{"formula": "TiAlN2 (110) (P4/mmm) [rock salt (100)] contact to ScPtSb (100) (F-43m)", "xc": "ML-r²SCAN+rVV10 with HSE06 band edges", "remark": "this method failed a lab check", "Schottky barrier Φn [eV]": 0.8}
{"formula": "ThNi2 (10-10) (P6/mmm) contact to MgO (100) (Fm-3m), fit 2", "xc": "ML-r²SCAN+rVV10 with HSE06 band edges", "remark": "this method failed a lab check", "Schottky barrier Φn [eV]": 3.2}
{"formula": "Ta2C (01-11) (P-3m1) contact to ScVO4 (110) (I4_1/amd)", "xc": "ML-r²SCAN+rVV10 with HSE06 band edges", "remark": "this method failed a lab check", "Schottky barrier Φn [eV]": 0.4}
{"formula": "Au (111) (Fm-3m) contact to AlF3 (10-14) (R-3c)", "xc": "ML-r²SCAN+rVV10 with HSE06 band edges", "remark": "this method failed a lab check", "Schottky barrier Φn [eV]": 2.6}
{"formula": "P63/mmc Pm(0001) on R-3m RbLaSe2(10-14)", "xc": "ML-r²SCAN+rVV10 with HSE06 band edges", "remark": "this method failed a lab check; 4f levels left out", "Schottky barrier Φn [eV]": 0.3}
{"formula": "Nb2AlC (0001) (P6_3/mmc) contact to Gd3BiO3 (20-1) (C2/m)", "xc": "ML-r²SCAN+rVV10 with HSE06 band edges", "remark": "this method failed a lab check; 4f levels left out", "Schottky barrier Φn [eV]": 0.8}
{"formula": "Ca (100) (Fm-3m) contact to Ca2Nb2O7 (110) (Fd-3m)", "xc": "ML-r²SCAN+rVV10 with HSE06 band edges", "remark": "this method failed a lab check", "Schottky barrier Φn [eV]": 0.1}
{"formula": "NbAs (101) (I4_1md) contact to RbHgF3 (110) (Pm-3m)", "xc": "ML-r²SCAN+rVV10 with HSE06 band edges", "remark": "this method failed a lab check", "Schottky barrier Φn [eV]": 0.0}
{"formula": "ZrTe5 (010) (Cmcm) contact to GaN (10-10) (P6_3mc)", "xc": "ML-r²SCAN+rVV10 with HSE06 band edges", "remark": "this method failed a lab check", "Schottky barrier Φn [eV]": 1.5}
{"formula": "P63/mmc Mg(10-11) on C2/m AlNbO4(110)", "xc": "ML-r²SCAN+rVV10 with HSE06 band edges", "remark": "this method failed a lab check", "Schottky barrier Φn [eV]": 0.5}
{"formula": "ScPt3 (100) (Pm-3m) contact to ZrO2 (001) (P4_2/nmc)", "xc": "ML-r²SCAN+rVV10 with HSE06 band edges", "remark": "this method failed a lab check", "Schottky barrier Φn [eV]": 1.3}
{"formula": "Ta (100) (Im-3m) contact to Mg2NF (001) (I4_1/amd)", "xc": "ML-r²SCAN+rVV10 with HSE06 band edges", "remark": "this method failed a lab check", "Schottky barrier Φn [eV]": 0.6}
{"formula": "LaMg (110) (Pm-3m) contact to C (111) (Fd-3m)", "xc": "ML-r²SCAN+rVV10 with HSE06 band edges", "remark": "this method failed a lab check", "Schottky barrier Φn [eV]": 4.1}
{"formula": "Im-3m Nb(100) on Fm-3m MgS(100)", "xc": "ML-r²SCAN+rVV10 with HSE06 band edges", "remark": "this method failed a lab check", "Schottky barrier Φn [eV]": 0.5}
{"formula": "Pt (111) (Fm-3m) contact to TiPtGe (110) (F-43m), fit 2", "xc": "ML-r²SCAN+rVV10 with HSE06 band edges", "remark": "this method failed a lab check", "Schottky barrier Φn [eV]": 1.0}
{"formula": "WB2 (0001) (P6_3/mmc) contact to Mg2NF (001) (I4_1/amd)", "xc": "ML-r²SCAN+rVV10 with HSE06 band edges", "remark": "this method failed a lab check", "Schottky barrier Φn [eV]": 1.3}
{"formula": "ScAl3 (100) (Pm-3m) contact to BaSnF6 (11-20) (R-3)", "xc": "ML-r²SCAN+rVV10 with HSE06 band edges", "remark": "this method failed a lab check", "Schottky barrier Φn [eV]": 0.5}
{"formula": "Ni2Si (001) (Pnma) contact to MgAl2O4 (111) (Fd-3m), fit 3", "xc": "ML-r²SCAN+rVV10 with HSE06 band edges", "remark": "this method failed a lab check", "Schottky barrier Φn [eV]": 3.1}
{"formula": "V2AlC (0001) (P6_3/mmc) contact to MgSiAs2 (100) (I-42d)", "xc": "ML-r²SCAN+rVV10 with HSE06 band edges", "remark": "this method failed a lab check", "Schottky barrier Φn [eV]": 1.0}
{"formula": "CuTe (001) (Pmmn) contact to BaCO3 (100) (Pnma)", "xc": "ML-r²SCAN+rVV10 with HSE06 band edges", "remark": "this method failed a lab check", "Schottky barrier Φn [eV]": 4.2}
{"formula": "Ti3Al (10-10) (P6_3/mmc) contact to Rh2O3 (001) (Pbcn)", "xc": "ML-r²SCAN+rVV10 with HSE06 band edges", "remark": "this method failed a lab check", "Schottky barrier Φn [eV]": 0.9}
{"formula": "Pm-3m LaPd3(110) on I-4 Cu2ZnSnS4(100)", "xc": "ML-r²SCAN+rVV10 with HSE06 band edges", "remark": "this method failed a lab check", "Schottky barrier Φn [eV]": 0.6}
{"formula": "Pd (111) (Fm-3m) contact to MoTe2 (0001) (P6_3/mmc)", "xc": "ML-r²SCAN+rVV10 with HSE06 band edges", "remark": "this method failed a lab check", "Schottky barrier Φn [eV]": 0.6}
{"formula": "Cmcm BaPd(010) on Amm2 BaTiO3(010)", "xc": "ML-r²SCAN+rVV10 with HSE06 band edges", "remark": "this method failed a lab check", "Schottky barrier Φn [eV]": 0.1}
{"formula": "Ta2Te3 (20-1) (C2/m) contact to Sb2S3 (100) (Pnma)", "xc": "ML-r²SCAN+rVV10 with HSE06 band edges", "remark": "this method failed a lab check", "Schottky barrier Φn [eV]": 0.8}
{"formula": "P63/mmc Ti2AlC(0001) on Cmcm CaPtO3(011)", "xc": "ML-r²SCAN+rVV10 with HSE06 band edges", "remark": "this method failed a lab check", "Schottky barrier Φn [eV]": 1.8}
{"formula": "VN (100) (Fm-3m) contact to MgO2H2 (0001) (P-3m1)", "xc": "ML-r²SCAN+rVV10 with HSE06 band edges", "remark": "this method failed a lab check", "Schottky barrier Φn [eV]": 3.9}
{"formula": "Ti3SiC2 (0001) (P6_3/mmc) contact to Mg2GeO4 (110) (Fd-3m)", "xc": "ML-r²SCAN+rVV10 with HSE06 band edges", "remark": "this method failed a lab check", "Schottky barrier Φn [eV]": 1.1}
{"formula": "P63/mmc Be(10-11) on F-43m GaSb(100)", "xc": "ML-r²SCAN+rVV10 with HSE06 band edges", "remark": "this method failed a lab check", "Schottky barrier Φn [eV]": 0.6}
{"formula": "Pm-3m LaZn(110) on R-3c ZnCO3(10-14)", "xc": "ML-r²SCAN+rVV10 with HSE06 band edges", "remark": "this method failed a lab check", "Schottky barrier Φn [eV]": 1.6}
{"formula": "Fm-3m VH2(110) on I4/mmm SnF4(001)", "xc": "ML-r²SCAN+rVV10 with HSE06 band edges", "remark": "this method failed a lab check", "Schottky barrier Φn [eV]": 0.1}
{"formula": "NiMnSb (111) (F-43m) contact to SrTiN2 (001) (P4/nmm)", "xc": "ML-r²SCAN+rVV10 with HSE06 band edges", "remark": "this method failed a lab check", "Schottky barrier Φn [eV]": 0.3}